Surrogate-model predictions

cubic NiAl(110)/ilmenite-type CaSnO3(10-14) stack by ML-estimated r2SCAN+rVV10 (remark: this method failed a lab check: work of separation) → ideal work of separation 1.92 J m⁻²
hexagonal Pt2Ge(11-21)/L12 TmIn3(110) stack by ML-estimated r2SCAN+rVV10 → ideal work of separation 2.74 J m⁻²
tetragonal Cr5B3(001)/TiO2(112) [I4_1/amd] stack by ML-estimated r2SCAN+rVV10 (remark: this method failed a lab check: work of separation) → ideal work of separation 2.85 J m⁻²
cubic PrH2(111)/tetragonal Ti5Se4(100) stack by ML-estimated r2SCAN+rVV10 → ideal work of separation 0.86 J m⁻²
orthorhombic LaInO3(100)/tetragonal AgGaSe2(110) stack by ML-estimated r2SCAN+rVV10 → ideal work of separation 1.11 J m⁻²
B2 SmRh(111)/hexagonal CdSe(0001)B stack by ML-estimated r2SCAN+rVV10 (remark: this method failed a lab check: work of separation) → ideal work of separation 2.02 J m⁻²
cubic K2Se(111)/rhombohedral CaCN2(01-12) stack by ML-estimated r2SCAN+rVV10 → ideal work of separation 0.27 J m⁻²
defect chalcopyrite ZnIn2Te4(100)/cubic InP(110) stack by ML-estimated r2SCAN+rVV10 → ideal work of separation 0.46 J m⁻²
orthorhombic Nb3B4(001)/orthorhombic ZrPtGe(001) stack by ML-estimated r2SCAN+rVV10 → ideal work of separation 3.96 J m⁻²
Fm-3m Ni(100) on Pnma AlO2H(100) by ML-estimated r2SCAN+rVV10 (remark: this method failed a lab check: work of separation) → ideal work of separation 0.71 J m⁻²
F-43m GaP(100) on Pnma MoO3(100) by ML-estimated r2SCAN+rVV10 → ideal work of separation 0.87 J m⁻²
tetragonal TlInSe2(211)/trigonal MgBe2N2(10-11) stack by ML-estimated r2SCAN+rVV10 → ideal work of separation 0.45 J m⁻²
tetragonal WB(001)/trigonal BaMg2Sb2(10-11) stack by ML-estimated r2SCAN+rVV10 (remark: this method failed a lab check: work of separation) → ideal work of separation 1.1 J m⁻²
K2NiF4-type Ba2ZrS4(001)/SiO2(001) [I-42d] stack by ML-estimated r2SCAN+rVV10 → ideal work of separation 1.87 J m⁻²
R-3m KPrO2(0001) on Pmn21 Cu3PSe4(010) by ML-estimated r2SCAN+rVV10 → ideal work of separation 0.46 J m⁻²
triclinic Fe3Al2Si3(001)/B1 LuN(100) stack by ML-estimated r2SCAN+rVV10 → ideal work of separation 2.09 J m⁻²